At the ML-r2SCAN meta-GGA level, a neutral missing gallium atom in Ga₄Rh₅Mn [P4/mmm] (under gallium-rich conditions) shows a formation energy of 1.82 eV. At the ML model of a dielectric-dependent hybrid with spin–orbit coupling level, La₀.₅Bi₀.₅Al₀.₂₅Sc₀.₇₅O₃/SrSnO₃ (substrate: SrTiO₃(001)) (remark: this method failed a lab check) shows a hole barrier from the first layer into the second of 1.66 eV. According to ML-HSE06 hybrid DFT, Na₃SeF [R3̄m] has a predicted band gap of 3.08 eV. According to ML-HSE06 hybrid DFT, ZrAgTbS₄ [Imma] (remark: 4f levels left out) has a predicted band gap of 1.47 eV. At the ML-r2SCAN+rVV10 level, Cd₂PoSe [P4̄m2] shows a predicted band gap of 0.20 eV. At the ML-r2SCAN meta-GGA level, MoFeIn₂N₅ [Pca2₁] shows a formation energy of -0.11 eV/atom. At the ML-r2SCAN meta-GGA level, BaAgAuS2 [Cmme] shows an electron effective mass of 0.44 m_e. According to ML-r2SCAN meta-GGA, Ga₂CuGeO₆ [P1] has a hole mass of 7.5 m_e.